* CdGe5ONH5Cl2 (space group C2/c, No. 15): ML-r²SCAN+rVV10 and r²SCAN wavenumber of the highest-lying longitudinal polar phonon 3039 1/cm